Machine-learning estimates, not calculations

perovskite CaSnO3(010) with a LaSF(001) overlayer by ML-predicted r2SCAN+rVV10 -> work of interfacial separation 1.33 J/m^2
TbZn(110) with a Ta5N6(0001) overlayer by ML-predicted r2SCAN+rVV10 -> work of interfacial separation 2.92 J/m^2
InPO4(011) with a HfSi(210) overlayer by ML-predicted r2SCAN+rVV10 (remark: this method failed a lab check: work of separation) -> work of interfacial separation 1.81 J/m^2
Co2MnAl(110) with a HoS(100) overlayer by ML-predicted r2SCAN+rVV10 -> work of interfacial separation 2.15 J/m^2
PtS(112) with a Ta2C(01-11) overlayer by ML-predicted r2SCAN+rVV10 (remark: this method failed a lab check: work of separation) -> work of interfacial separation 2.96 J/m^2
ThOTe(001) with a Mo3B2(201) overlayer by ML-predicted r2SCAN+rVV10 (remark: this method failed a lab check: work of separation) -> work of interfacial separation 0.92 J/m^2
R3m CsGeI3(11-20) on P-4m2 InGaAs2(001) [zincblende (100)] by ML-predicted r2SCAN+rVV10 -> work of interfacial separation 0.34 J/m^2
Po(100) with a LuRh2(110) overlayer by ML-predicted r2SCAN+rVV10 -> work of interfacial separation 2.31 J/m^2
NdZn(110) with a V(100) overlayer by ML-predicted r2SCAN+rVV10 -> work of interfacial separation 2.9 J/m^2
cubic GeTe(100) with a CoGa3(001) overlayer by ML-predicted r2SCAN+rVV10 (remark: this method failed a lab check: work of separation) -> work of interfacial separation 1.57 J/m^2
AlTaO4(001) with an Os(10-10) overlayer by ML-predicted r2SCAN+rVV10 (remark: this method failed a lab check: work of separation) -> work of interfacial separation 1.75 J/m^2
Pm-3m SrMg(110) on I41/amd Sn(110) by ML-predicted r2SCAN+rVV10 -> work of interfacial separation 1.6 J/m^2
Bi2Te2Se(0001) with a Mg(0001) overlayer by ML-predicted r2SCAN+rVV10 (remark: this method failed a lab check: work of separation) -> work of interfacial separation 0.48 J/m^2
monoclinic Ga2O3(100) with a TiSb2(110) overlayer by ML-predicted r2SCAN+rVV10 (remark: this method failed a lab check: work of separation) -> work of interfacial separation 0.43 J/m^2
PtAl(110) with a SrMg(110) overlayer by ML-predicted r2SCAN+rVV10 -> work of interfacial separation 2.6 J/m^2
Pbam Y4C5(100) on Pm-3m Fe4N(100) by ML-predicted r2SCAN+rVV10 -> work of interfacial separation 2.28 J/m^2
MgF2(100) with a LaRh(001) overlayer by ML-predicted r2SCAN+rVV10 (remark: this method failed a lab check: work of separation) -> work of interfacial separation 0.56 J/m^2
trigonal GeO2(10-10) with an InBi(102) overlayer by ML-predicted r2SCAN+rVV10 (remark: this method failed a lab check: work of separation) -> work of interfacial separation 1.57 J/m^2
CaO(100) with a Pt2Si3(0001) overlayer by ML-predicted r2SCAN+rVV10 (remark: this method failed a lab check: work of separation) -> work of interfacial separation 1.47 J/m^2
P21/m HfS3(001) on F-43m HoNiSb(110) by ML-predicted r2SCAN+rVV10 -> work of interfacial separation 1.18 J/m^2
TiIr3(100) with a WC(11-20) overlayer by ML-predicted r2SCAN+rVV10 -> work of interfacial separation 5.16 J/m^2
Cmcm ScGe(010) on P63/mmc SrAgP(10-10) by ML-predicted r2SCAN+rVV10 (remark: this method failed a lab check: work of separation) -> work of interfacial separation 1.02 J/m^2
InGaP2(001) [zincblende (100)] with a MoN(10-10) overlayer by ML-predicted r2SCAN+rVV10 (remark: this method failed a lab check: work of separation) -> work of interfacial separation 1.41 J/m^2
TiSi2(001) [Fddd] with a FeNi3(111) overlayer by ML-predicted r2SCAN+rVV10 -> work of interfacial separation 4.39 J/m^2